# Properties predicted by machine learning for possibly hypothetical materials (not calculations)

InSb3F18 (P-3c1) was studied in ML-r2SCAN + SOC, where its conduction band spin-splitting energy equals 0.0 meV. dipotassium terephthalate (C8H4K2O4) (P21/c) was studied in ML-r2SCAN + SOC, where its conduction band spin-splitting energy equals 0.0 meV.